Machine-learning estimates, not calculations

- I4/mcm Hf2Si(001) on Pm-3m PrCd(111): ML-estimated r2SCAN+rVV10 work of separation 2.58 J/m²
- TiAl3(001) (I4/mmm) on Bi(0001) (R-3m): ML-estimated r2SCAN+rVV10 work of separation 1.32 J/m²
- K2PdCl6(110) (Fm-3m) on La3TaO7(001) (Cmcm): ML-estimated r2SCAN+rVV10 work of separation 0.86 J/m²
- CaTe(100) (Fm-3m) on AlSb(100) (F-43m): ML-estimated r2SCAN+rVV10 work of separation 0.76 J/m²
- NiGe(101) (Pnma) on Be(10-11) (P63/mmc): ML-estimated r2SCAN+rVV10 work of separation 3.26 J/m²
- PtCoO2(0001) (R-3m) on MoO2(010) (P21/c): ML-estimated r2SCAN+rVV10 work of separation 3.64 J/m²
- ZrN(100) (Fm-3m) on Cr3Si(111) (Pm-3n): ML-estimated r2SCAN+rVV10 work of separation 3.81 J/m²
- Pm-3m HoHg(111) on R-3 CrGeTe3(0001): ML-estimated r2SCAN+rVV10 (remark: this method failed a lab check: work of separation) work of separation 1.57 J/m²
- SrZnO2(001) (Pnma) on Ca3SiO(110) (Pnma): ML-estimated r2SCAN+rVV10 work of separation 1.38 J/m²
- BaTiO3(110) (P4mm) on SrGd2O4(001) (Pnma): ML-estimated r2SCAN+rVV10 work of separation 1.96 J/m²
- interface between V(110) and CoSi2(111): ML-estimated r2SCAN+rVV10 (remark: this method has passed no lab check, and failed one on pairs that react) work of separation 4.63 J/m²
- Cu(100) (Fm-3m) on NdHg(110) (Pm-3m): ML-estimated r2SCAN+rVV10 work of separation 2.39 J/m²
- I4/mmm Pt2Si(100) on Pm-3m ScAl3(111): ML-estimated r2SCAN+rVV10 work of separation 3.09 J/m²
- Zr3Te(110) (I-4) on KH(100) (Fm-3m): ML-estimated r2SCAN+rVV10 (remark: this method failed a lab check: work of separation) work of separation 1.07 J/m²
- Ba2MgWO6(100) (Fm-3m) on InGaP2(001) (P-4m2) [zincblende (100)]: ML-estimated r2SCAN+rVV10 work of separation 1.54 J/m²
- Pd(111) on La2SiO5(−101) (X1 oxyorthosilicate structure): ML-estimated r2SCAN+rVV10 (remark: this method failed a lab check: a work of adhesion's change between two substrates) work of separation 1.22 J/m²
- interface between Ag(001) and OsO2(110): ML-estimated r2SCAN+rVV10 (remark: this method has passed no lab check, and failed one on pairs that react) work of separation 1.48 J/m²
- interface between NiAl(110) and W2B(101): ML-estimated r2SCAN+rVV10 (remark: this method has passed no lab check, and failed one on pairs that react) work of separation 4.01 J/m²
- Fd-3m YRh2(100) on Pm-3m Ba3SnO(100): ML-estimated r2SCAN+rVV10 work of separation 2.48 J/m²
- FeNi3(110) (Pm-3m) on NiAs(10-10) (P63/mmc): ML-estimated r2SCAN+rVV10 work of separation 3.5 J/m²
- FeSi(100) (P213) on RbBr(100) (Fm-3m): ML-estimated r2SCAN+rVV10 work of separation 0.42 J/m²
- Hf2Si(211) (I4/mcm) on BaB2O4(11-20) (R3c): ML-estimated r2SCAN+rVV10 (remark: this method failed a lab check: work of separation) work of separation 1.22 J/m²
- P-31c Ti3O(0001) on Cmcm YGe(001): ML-estimated r2SCAN+rVV10 work of separation 2.76 J/m²
- NaI(100) (Fm-3m) on ZnSe(100) (F-43m): ML-estimated r2SCAN+rVV10 work of separation 0.27 J/m²